Learned estimates of DFT results.

## Ba2CaIn2As4 in C2/m
ML-r2SCAN+rVV10 and r2SCAN results
frequency of the most intense IR-active phonon: 163 cm^-1

## TaVAg6Te4Se4 in P-3
ML-r2SCAN results
frequency of the most intense IR-active phonon: 231 cm^-1

## ZnAl2SnP4 in I-42m
ML-r2SCAN results
frequency of the most intense IR-active phonon: 413 cm^-1

## In2B6Se5 in P6322
ML-r2SCAN+rVV10 and r2SCAN results
frequency of the most intense IR-active phonon: 767 cm^-1

## Ca2TlGa3S8 in Fddd
ML-r2SCAN results
frequency of the most intense IR-active phonon: 265 cm^-1

## La4Mn5Si4O22 in P-1
ML-r2SCAN+U and HSE06 results
frequency of the most intense IR-active phonon: 843 cm^-1

## Ga3AlTeSe3 in P1
ML-r2SCAN results
frequency of the most intense IR-active phonon: 304 cm^-1

## HfSnO4 in I41/a
ML-r2SCAN results
frequency of the most intense IR-active phonon: 497 cm^-1